About these data: all values are estimated by a machine-learned model of the named method and are neither calculated nor measured. Some random noise has been added.

ML-r2SCAN | substitutional C at the junction of Mo3Ge and Ge(111) (remark: an idealized interface) | segregation energy per atom (most stable interface position minus a position inside the semiconductor) | about -1.9 eV
As for interstitial Ti at the junction of Yb (fcc) and Si(001) (remark: an idealized interface), the interface segregation energy (referenced to the dopant inside the semiconductor, negative if the best interface site attracts it) with ML-r2SCAN comes out at about -0.11 eV.
We report the ML-r2SCAN segregation energy (final minus initial energy as the dopant leaves the semiconductor interior for the best interface site) for substitutional In in the interfacial region of ZrC/Ge(110) (remark: an idealized interface) as -1.23 eV.
For Na at an interstitial site at the interface between amorphous Ga0.7La0.3O1.5 and Si(001) (remark: an idealized interface; a learned potential made the glass), ML-r2SCAN gives the energy of segregation (dopant at the optimal interface site minus dopant in the semiconductor) as -3.9 eV.
